Estimated by a model fitted to DFT

- baddeleyite-type HfO2, Br replacing O complexed with Y replacing Hf (Br_O–Y_Hf): surrogate DFT-HSE06 binding energy (positive if they attract) (between neutral defects) 5.29 eV
- monoclinic InGaZnO4 (P2/m, monoclinic), B replacing Ga complexed with P replacing In (B_Ga–P_In), an ordered alloy: ML-predicted DFT-HSE06 binding energy (positive if they attract) (between neutral defects) 0.28 eV
- wurtzite GaN (P63mc), Y on Ga's site next to interstitial F: ML-DFT-HSE06 binding energy (positive if they attract) (Y_Ga(0) + F_i(-1) → Y_Ga–F_i(-1)) 0.76 eV
- alpha-quartz GeO2 (P3121), In on Ge's site next to interstitial C: surrogate DFT-HSE06 binding energy (positive if they attract) (In_Ge(-1) + C_i(0) → In_Ge–C_i(-1)) 0.67 eV
- h-BN (P63/mmc), C on B's site next to P on B's site: ML-estimated DFT-HSE06 binding energy (positive if they attract) (Fermi level at the valence band's top) -2.14 eV
- w-AlN, Mg replacing Al complexed with P replacing Al (Mg_Al–P_Al): estimated DFT-HSE06 binding energy (positive if they attract) (Fermi level at the valence band's top) 0.54 eV
- cubic CaF2 (Fm-3m, cubic), O replacing F complexed with a F vacancy (O_F–V_F): estimated DFT-HSE06 binding energy (positive if they attract) (O_F(0) + v_F(+1) → O_F–v_F(+1)) 0.21 eV
- α-quartz SiO2 (P3221, trigonal), Ag replacing Si complexed with Ga replacing Si (Ag_Si–Ga_Si): ML-predicted DFT-HSE06 binding energy (positive if they attract) (Fermi level at mid-gap) -0.77 eV
- diamond cubic Si (Fd-3m, cubic), interstitial Mn complexed with interstitial O (Mn_i–O_i): estimated DFT-HSE06 binding energy (positive if they attract) (between neutral defects) 0.65 eV
- α-Al2O3 (R-3c, rhombohedral), Sc replacing Al complexed with Ta replacing Al (Sc_Al–Ta_Al): ML-DFT-HSE06 binding energy (positive if they attract) (between neutral defects) 0.58 eV
- 4H-SiC (P63mc), Sc on Si's site next to Zn on Si's site: estimated DFT-HSE06 binding energy (positive if they attract) (Sc_Si(0) + Zn_Si(-1) → Sc_Si–Zn_Si(-1)) 0.43 eV
- cubic Y2O3 (Ia-3, cubic), C replacing O complexed with Ti replacing Y (C_O–Ti_Y): ML-estimated DFT-HSE06 binding energy (positive if they attract) (C_O(-1) + Ti_Y(+1) → C_O–Ti_Y(0)) 1.5 eV
- c-In2O3, Br replacing O complexed with an O vacancy (Br_O–V_O): ML-DFT-HSE06 binding energy (positive if they attract) (Br_O(+1) + v_O(+1) + e⁻ → Br_O–v_O(+1)) 0.2 eV
- monoclinic HfZrO4 (Pc, monoclinic), Mg replacing Hf complexed with interstitial Cr (Mg_Hf–Cr_i), an ordered alloy: estimated DFT-HSE06 binding energy (positive if they attract) (between neutral defects) 6.1 eV
- cuprite Cu2O, As replacing Cu complexed with Zr replacing Cu (As_Cu–Zr_Cu): ML-estimated DFT-HSE06 binding energy (positive if they attract) (As_Cu(+1) + Zr_Cu(+1) → As_Cu–Zr_Cu(+2)) -0.24 eV